These calculated values have been blurred a little, so none is exact

- monoclinic HfO2 (P21/c), F on O's site next to Ti on Hf's site: approximate HSE06 hybrid DFT donor level (+/0) above Ev 3.56 eV